Machine-learning estimates, not calculations

ML-estimated r2SCAN+rVV10 run on CoSi2(111) on top of RbTbS2(10-14) (remark: this method failed a lab check: work of separation) finished: ideal work of separation (W_sep) = 0.78 J/m^2
ML-estimated r2SCAN+rVV10 run on Cmmm Ta5B6(010) on Pm-3m VTc(110) finished: ideal work of separation (W_sep) = 6.02 J/m^2